ML-DFT (r2SCAN) predicts that Sr2Ag3TaO6 [C2/m] has a ⟨ħω_LO⟩ of 53.4 meV.
ML-DFT (r2SCAN) predicts that monoclinic KNa2BO3 [C2, no. 5] has a ⟨ħω_LO⟩ of 44.8 meV.
ML-r2SCAN+rVV10 and r2SCAN predicts that orthorhombic V2GeTe4C2O21 [Pmn21, no. 31] has a ⟨ħω_LO⟩ of 61.8 meV.
ML-DFT (r2SCAN) gives orthorhombic BeNiO2 [Pna21, no. 33] a ⟨ħω_LO⟩ of 90.2 meV.
ML-DFT (r2SCAN) gives rhombohedral Ba3LaYO6 [R-3, no. 148] a ⟨ħω_LO⟩ of 55.0 meV.
ML-DFT (r2SCAN) gives Zn2MgMoO6 [P-3m1] a ⟨ħω_LO⟩ of 61.1 meV.
ML-r2SCAN+rVV10 and r2SCAN predicts that monoclinic K3RbMg4Sb4 [P21/c, no. 14] has a ⟨ħω_LO⟩ of 19.6 meV.
ML-DFT (r2SCAN) predicts that Sc2BiSbS6 [C2/m] has a ⟨ħω_LO⟩ of 30.9 meV.
ML-DFT (r2SCAN) gives NaNiBrO6 [P312] a ⟨ħω_LO⟩ of 53.3 meV.
ML-DFT (r2SCAN) gives In3TlP4 [P-43m] a ⟨ħω_LO⟩ of 36.3 meV.
ML-DFT (r2SCAN) predicts that tetragonal CaH2O4 [I41/a, no. 88] has a ⟨ħω_LO⟩ of 57.9 meV.
ML-DFT (r2SCAN) gives K2Zn3(As2O7)2 [Pm] a ⟨ħω_LO⟩ of 42.0 meV.
ML-DFT (r2SCAN) gives hexagonal La3(PdO6)(SbO3) [P63, no. 173] a ⟨ħω_LO⟩ of 49.8 meV.
ML-r2SCAN+rVV10 and r2SCAN gives Ba6Bi2O11 [P1] a ⟨ħω_LO⟩ of 43.5 meV.
ML-r2SCAN+rVV10 and r2SCAN predicts that triclinic CsYCdS3 [P-1, no. 2] has a ⟨ħω_LO⟩ of 28.8 meV.
ML-DFT (r2SCAN) gives rhombohedral Sr3SO6 [R-3, no. 148] a ⟨ħω_LO⟩ of 61.0 meV.
ML-DFT (r2SCAN) predicts that monoclinic BaBeUN3 [P21/m, no. 11] has a ⟨ħω_LO⟩ of 54.2 meV.
ML-DFT (r2SCAN) gives TlScTe2 [P63/mmc] a ⟨ħω_LO⟩ of 19.8 meV.
ML-DFT (r2SCAN) gives triclinic Ti3Tl2Si3O13 [P1, no. 1] a ⟨ħω_LO⟩ of 52.6 meV.
ML-r2SCAN+rVV10 and r2SCAN predicts that tetragonal Ga2InSb3 [I-4m2, no. 119] has a ⟨ħω_LO⟩ of 24.4 meV.
ML-DFT (r2SCAN) predicts that Au3VTeS3 [R3m] has a ⟨ħω_LO⟩ of 20.9 meV.
ML-DFT (r2SCAN) gives tetragonal SrAg2O4 [I41/a, no. 88] a ⟨ħω_LO⟩ of 41.7 meV.
ML-DFT (r2SCAN) predicts that monoclinic Ca2LaAg5S6 [C2/m, no. 12] has a ⟨ħω_LO⟩ of 29.8 meV.
ML-DFT (r2SCAN) predicts that cubic Ba2NdAg5S6 [P-43m, no. 215] has a ⟨ħω_LO⟩ of 26.3 meV.